# Machine-learning estimates for materials that may not exist (not calculations)

Task: estimate the ML-r²SCAN, quasi-harmonic to first order result for HfAl$_5$GeRu$_5$Pt$_4$ (P4/mmm).
Answer: r²SCAN orientation-averaged coefficient of linear thermal expansion at 300 K 8.1 10⁻⁶/K

Task: estimate the ML-r²SCAN+rVV10 with HSE06 band edges result for I41/a NbO2(100) on Pn-3m Cu2O(110).
Answer: barrier height for holes going from NbO$_2$ to Cu$_2$O 0.15 eV

Task: estimate the ML-r²SCAN result for the (001) surface of TmFeGa2 (Cmcm).
Answer: work function Φ 4.18 eV

Q: What does ML-r²SCAN+rVV10 with HSE06 band edges give for Sn(100) on Y2Si2O7(111) (thortveitite structure)?
A: The Schottky barrier Φ$_n$ is 2.57 eV.